Estimates for ideal, clean interfaces

- full-Heusler Co2MnGe (111)/trigonal SrMg2As2 (10-11): surrogate r2SCAN+rVV10 (remark: this method failed a lab check: work of separation) interfacial work of separation 1.92 J/m2
- 3C-Ag (110)/tetragonal MnF2 (100): surrogate r2SCAN+rVV10 (remark: this method failed a lab check: work of separation) interfacial work of separation 0.54 J/m2
- Mg-terminated MgB2 (0001) covered by Rh (111): surrogate r2SCAN+rVV10 (remark: this method has passed no lab check, and failed one on pairs that react) interfacial work of separation 3.88 J/m2
- orthorhombic Pd2B (101)/hexagonal MoC (10-10): surrogate r2SCAN+rVV10 interfacial work of separation 3.4 J/m2
- trigonal Ni2In3 (0001)/antifluorite Na2O (111): surrogate r2SCAN+rVV10 (remark: this method failed a lab check: work of separation) interfacial work of separation 0.54 J/m2
- trigonal Ti2O (0001)/rhombohedral Al4C3 (0001): surrogate r2SCAN+rVV10 (remark: this method failed a lab check: work of separation) interfacial work of separation 2.26 J/m2
- C15 PrPt2 (100)/tetragonal LaOF (001): surrogate r2SCAN+rVV10 (remark: this method failed a lab check: work of separation) interfacial work of separation 1.29 J/m2
- monoclinic Ir4Si5 (100)/orthorhombic HfGeTe4 (010): surrogate r2SCAN+rVV10 (remark: this method failed a lab check: work of separation) interfacial work of separation 0.57 J/m2
- cubic CoSi2 (111)/monoclinic NbTe2 (20-1): surrogate r2SCAN+rVV10 interfacial work of separation 0.73 J/m2
- trigonal NiTe2 (0001)/rhombohedral SrCN2 (11-20): surrogate r2SCAN+rVV10 (remark: this method failed a lab check: work of separation) interfacial work of separation 0.41 J/m2
- cubic Fe3O4 (111)/hexagonal MoTe2 (0001): surrogate r2SCAN+rVV10 (remark: this method failed a lab check: work of separation) interfacial work of separation 0.92 J/m2
- tetragonal Ti5Si4 (100)/monoclinic SrBi2O4 (100): surrogate r2SCAN+rVV10 (remark: this method failed a lab check: work of separation) interfacial work of separation 1.25 J/m2
- cubic CoAl (110)/cubic ZrRh3 (111): surrogate r2SCAN+rVV10 interfacial work of separation 4.42 J/m2
- Sr-terminated SrZrO3 (101) covered by Sn (100): surrogate r2SCAN+rVV10 (remark: this method failed a lab check: a work of adhesion's change between two substrates) interfacial work of separation 0.79 J/m2
- cubic ScPt (110)/tetragonal Hf2Ge (211): surrogate r2SCAN+rVV10 interfacial work of separation 2.93 J/m2
- orthorhombic PtSi (100)/A15 Nb3Au (100): surrogate r2SCAN+rVV10 interfacial work of separation 4.07 J/m2